# Values estimated by a neural network for known or invented materials

Compound; Space group; System; Theory; Result
orthorhombic SrCrF5; P212121; T/K = 300; ML-r2SCAN+U; phonon thermal conductivity for a grain size of 100 nm 1.12 W m-1 K-1
cubic manganese thiochromite (MnCr2S4); Fd-3m; T/K = 300; ML-r²SCAN; Wigner coherence term as a percentage of total κL 1.7
monoclinic CuFe(CO3)2; C2/m; -; ML-r2SCAN+U; cell volume per atom 10.15 Å³ per atom
orthorhombic Ba6AlGaP6; Pbcn; -; ML-r2SCAN and r2SCAN+rVV10; optical reflectivity at photon energies below Eg 0.231
CoIr5Al4; P4/mmm; -; ML-r²SCAN; spectral reflectance R(λ) at 650 nm 49.3 %
tetragonal Ba2PdCo4Si3; P-4m2; -; ML-r²SCAN; ε1 at 633 nm -0.6
triclinic Pt6AuB3; P1; -; ML-r²SCAN; spectral reflectance R(λ) at 650 nm 56.9 %
trigonal Fr3Rh2F9; P-3m1; -; ML-r2SCAN shifted to the HSE06 gap; ordinary index no at 589 nm (E ⊥ c) 1.66
LaZr3Si6Pt2; I4/mmm; -; ML-r²SCAN; ε2^inter(1 eV) 30.7
rhombohedral TlPbAs3S6; R3; -; ML-r2SCAN shifted to the HSE06 gap; Δn(589 nm) 0.28
trigonal GeO2(10-11) with a Pd(110) overlayer; -; -; ML-r2SCAN+rVV10; shortest interatomic distance across the interface 2.03 angstrom
tetragonal ZnIr4CuGa2; P4/mmm; -; ML-r²SCAN; largest principal plasma frequency 6.63 eV
orthorhombic VAlGe2; Pna21; -; ML-HSE06; bandgap calculated with spin–orbit coupling (SOC) 0.34 eV
tetragonal Co5Pd; P-4m2; -; ML-r²SCAN; minimum Drude plasma frequency over polarization directions 6.26 eV
Ru5GaAl4; P4/mmm; -; ML-r²SCAN; cell volume per atom 13.2 Å³ per atom
hexagonal BaGe3; P63/mmc; -; ML-r²SCAN; average phonon wavenumber 111 cm^-1
rhombohedral Mn3Ni4; R-3; -; ML-r²SCAN; spectral reflectance R(λ) at 633 nm 56.5 %
Rb4EuBr6; R-3c; -; ML-r2SCAN+rVV10 and r2SCAN; highest infrared intensity among the vibrational modes 156 km/mol
Ta12MoAs16Ir3W4; Pmn21; -; ML-r²SCAN; E_form (SOC) -0.44 eV/atom
triclinic Cs2Li2SiO4; P-1; -; ML-r²SCAN; electron polaron mass 0.98 m0
W2MoSe2S4; P-6m2; -; ML-r2SCAN and r2SCAN+rVV10; refractive index 3.36
Ba3Nb2O9; R-3c; -; ML-r²SCAN; Debye temperature TD 313 K
MnTe(10-12) with a TiAl(101) overlayer; -; -; ML-r2SCAN+rVV10; shortest interatomic distance across the interface 2.69 angstrom
orthorhombic MoCoNi; Imm2; -; ML-r²SCAN; magnetic transition temperature from mean-field theory (MFT) 287 K